A fitted model's guesses for real and hypothetical materials.

At the ML-r2SCAN+rVV10 level, orthorhombic zirconium monosilicide (111) with a marcasite-type nickel diantimonide (101) overlayer shows a shortest distance across of 2.4 Å.

According to ML-r2SCAN+rVV10, rhombohedral aluminum fluoride (10-11) with an AlB2-type yttrium disilicide (11-20) overlayer has a shortest distance across of 2.2 Å.

At the ML-r2SCAN+rVV10 level, fcc cobalt (100) with a fluorite calcium fluoride (110) overlayer shows a shortest distance across of 2.2 Å.

At the ML-r2SCAN+rVV10 level, orthorhombic dimolybdenum carbide (010) with a rock-salt indium monotelluride (110) overlayer shows a shortest distance across of 2.3 Å.

According to ML-r2SCAN+rVV10, hexagonal boron nitride (0001) with an orthorhombic SrSn (010) overlayer has a shortest distance across of 3.1 Å.

At the ML-r2SCAN+rVV10 level, hexagonal zinc sulfide (10-10) [4H polytype] with a cubic sodium chloride (110) overlayer shows a shortest distance across of 2.4 Å.

At the ML-r2SCAN+rVV10 level, 1T'-MoTe2 (001) with an orthorhombic GeAsSe (001) overlayer shows a shortest distance across of 3.6 Å.

According to ML-r2SCAN+rVV10, cubic titanium nitride (100) with a rhombohedral RbNdSe2 (0001) overlayer has a shortest distance across of 3.2 Å.

According to ML-r2SCAN+rVV10, P-3m1 CaMg2As2(0001) on F-43m LiAlSi(110) has a shortest distance across of 2.6 Å.

At the ML-r2SCAN+rVV10 level, orthorhombic silver thiophosphate (110) with a tantalum nitride (10-10) [P-62m] overlayer shows a shortest distance across of 2.3 Å.

At the ML-r2SCAN+rVV10 level, cubic indium arsenide (110) with a rhombohedral RbHoSe2 (11-20) overlayer, lattice match 2 shows a shortest distance across of 2.7 Å.

According to ML-r2SCAN+rVV10, antifluorite lithium oxide (111) with a tetragonal Sr4As2O (001) overlayer has a shortest distance across of 2.5 Å.

At the ML-r2SCAN+rVV10 level, C2/m Nb2Se(100) on I4/mmm WSi2(001) shows a shortest distance across of 2.4 Å.

According to ML-r2SCAN+rVV10, δ-UO3 (110) with a cubic YMg (100) overlayer has a shortest distance across of 2.1 Å.

According to ML-r2SCAN+rVV10, hexagonal cadmium selenide (11-20) with a cubic cesium chloride (110) overlayer has a shortest distance across of 2.7 Å.

According to ML-r2SCAN+rVV10, rutile iridium oxide (110) with a hexagonal vanadium diboride (10-11) overlayer, lattice match 2 has a shortest distance across of 1.4 Å.

According to ML-r2SCAN+rVV10, I4/mcm Ir3Si(101) on R-3c GaF3(11-20) has a shortest distance across of 1.8 Å.

At the ML-r2SCAN+rVV10 level, hexagonal calcium monophosphide (10-10) with a chalcopyrite silver gallium telluride (101) overlayer shows a shortest distance across of 2.4 Å.

According to ML-r2SCAN+rVV10, AlBN2 (100) [Pmc21] [wurtzite (11-20)] with a cubic cesium lead bromide (110) overlayer has a shortest distance across of 2.4 Å.

At the ML-r2SCAN+rVV10 level, Fm-3m NiSi2(111) on Cc Cu2SiS3(010) shows a shortest distance across of 2.2 Å.

According to ML-r2SCAN+rVV10, defect chalcopyrite zinc indium selenide (001) with a cubic strontium titanate (100) overlayer, lattice match 2 has a shortest distance across of 2.1 Å.

At the ML-r2SCAN+rVV10 level, orthorhombic barium titanate (100) with a cubic ZrRh3 (111) overlayer shows a shortest distance across of 2.1 Å.

At the ML-r2SCAN+rVV10 level, P-6m2 MoC(10-10) on P63/mmc Ru(0001) shows a shortest distance across of 2.0 Å.

According to ML-r2SCAN+rVV10, hexagonal tungsten diselenide (0001) with a rhombohedral RbSmS2 (0001) overlayer has a shortest distance across of 3.5 Å.